Machine-learning estimates, not calculations

According to surrogate HSE06, Zr atom at an interstitial site [+1] in BAs (zinc-blende) has a migration barrier of 3.05 eV.
At the ML-estimated r2SCAN level, diffusing Cu interstitials with charge 0 in SiC (4H) shows a long-range migration barrier of 1.14 eV.
According to ML-r2SCAN, diffusing Ta interstitials in charge state +2 in MoS2 in P63/mmc (bulk 2H) has a long-range migration barrier of 1.52 eV.
According to surrogate r2SCAN, interstitially diffusing Bi in the +3 charge state in β-Si3N4 has a long-range migration barrier of 0.39 eV.
According to ML-predicted HSE06, migration of interstitial B in In2O3 in Ia-3 (bixbyite, charge +1) has an activation energy for migration of 1.74 eV.
According to estimated r2SCAN, K_int with charge +1 in SnO2 in P42/mnm (rutile) has a migration barrier of 0.38 eV.
At the estimated r2SCAN level, Mn migration by the interstitial mechanism in ZnO in P63mc (wurtzite, charge +1) shows a hopping barrier for long-range diffusion of 0.69 eV.
At the ML-r2SCAN level, Br migration by the vacancy mechanism in ZnSe in F-43m (zinc-blende, on Se's site, paired with a vacancy of Se, charge +1) shows a migration barrier of 2.24 eV.
According to surrogate r2SCAN, Ta(i)^+4 in crystalline InGaZnO4, with Ga and Zn ordered in rows has a hopping barrier for long-range diffusion of 1.38 eV.
At the ML-r2SCAN level, Ni-site Sr with an adjacent Ni vacancy in NiSi2 in Fm-3m (fluorite-type) shows a rate-limiting migration barrier of 3.46 eV.
According to ML-r2SCAN, vacancy-mediated Ag_Al (V_Al partner) in the -4 charge state in Al2O3 (corundum) has a migration barrier of 2.38 eV.
According to ML-r2SCAN, mobile interstitial B in the +1 charge state in YOF in R-3m (rhombohedral) has a kinetic barrier to long-range diffusion of 1.04 eV.
At the ML-HSE06 level, interstitial N atoms in the -2 charge state in GaSb in F-43m (zinc-blende) shows a long-range migration barrier of 1.19 eV.
At the ML-estimated r2SCAN level, Ca_i with charge +2 in YF3 in Pnma (orthorhombic) shows a diffusion barrier of 1.57 eV.
According to surrogate r2SCAN, C substituting Si and migrating via a Si vacancy in fluorite-type CoSi2 has a migration barrier of 1.8 eV.
According to ML-predicted r2SCAN, Zn interstitial in the +2 charge state in tetragonal ZrO2 has a migration energy of 1.67 eV.
At the estimated r2SCAN level, Te on Nb moving with a neighbouring V_Nb in Nb in Im-3m (bcc) shows a migration barrier of 1.19 eV.
At the ML-predicted r2SCAN level, the interstitial Ag atom, q = +2 in La2O3 in P-3m1 (hexagonal) shows a kinetic barrier to long-range diffusion of 1.08 eV.
At the estimated HSE06 level, Zr in interstitial configuration in charge state +2 in Si (diamond-cubic) shows an activation energy for migration of 1.94 eV.
According to surrogate r2SCAN, Co_int with charge 0 in GaP (zinc-blende) has a rate-limiting migration barrier of 0.42 eV.
At the estimated HSE06 level, In interstitial in charge state +1 in HfO2 (polar orthorhombic) shows a migration barrier of 1.66 eV.
At the ML-estimated r2SCAN level, substitutional Cl on the F sublattice diffusing with a F vacancy, q = +1 in CaF2 in Fm-3m (fluorite-type) shows a kinetic barrier to long-range diffusion of 1.79 eV.
According to ML-predicted r2SCAN, In_N–V_N pair in TaN (WC-type) has a diffusion barrier of 5.09 eV.
At the surrogate r2SCAN level, Pt(i) with charge +1 in WSe2 (bulk 2H) shows a long-range migration barrier of 1.06 eV.
According to ML-predicted HSE06 hybrid DFT, vacancy-mediated vanadium diffusion on the C sublattice in C (carbon) in Fd-3m (diamond-cubic, neutral) has a migration barrier of 7.69 eV.
At the ML-HSE06 level, N-site Cl with an adjacent N vacancy [+3] in GaN in P63mc (wurtzite) shows an activation energy for migration of 4.01 eV.
According to ML-r2SCAN, Cr on interstitial sites in charge state +3 in rutile GeO2 has a diffusion barrier of 1.45 eV.
At the surrogate HSE06 level, interstitial Cu atoms in the +2 charge state in wurtzite BeO shows a kinetic barrier to long-range diffusion of 1.09 eV.
According to surrogate HSE06, Mn migration by the interstitial mechanism in ZnTe in F-43m (zinc-blende, charge +2) has a kinetic barrier to long-range diffusion of 0.66 eV.
According to ML-estimated HSE06, vacancy-mediated Re diffusion in ZnS in F-43m (zinc-blende, on Zn's site, paired with a vacancy of Zn, charge -2) has a diffusion barrier of 1.83 eV.
At the surrogate HSE06 level, yttrium hopping via vacancies in Sc2O3 in Ia-3 (bixbyite, on Sc's site, paired with a vacancy of Sc, charge -3) shows a migration barrier of 2.77 eV.
According to ML-r2SCAN, mobile interstitial Fe, q = +3 in MgO in Fm-3m (rock-salt) has a hopping barrier for long-range diffusion of 0.94 eV.